W2AlSi3 (P3112) by ML-r2SCAN+rVV10 => enthalpy of formation -0.30 eV per atom
La<sub>2</sub>TiO<sub>5</sub>(100) (Pnma) deposited on BiFeO<sub>3</sub>(11-20) (R3c) by ML-r2SCAN+rVV10 (remark: this method failed a lab check) => separation work 2.01 J/m^2